Estimated by a model fitted to DFT

At the surrogate HSE06 level, a Mg dopant on a Hf site neighboring the vanadium interstitial in baddeleyite-type hafnium oxide shows a pair binding energy (positive = bound) for Mg_{Hf} (q = 0) + vanadium_{i} (q = +3) -> (Mg_{Hf}–vanadium_{i}) (q = +3) of 0.88 eV. At the ML-HSE06 level, the Be_{Si}–Ga_{C} center in 4H-silicon carbide (remark: shallow levels aren't counted) shows an E(2-/1-) - E_VBM of 2.09 eV.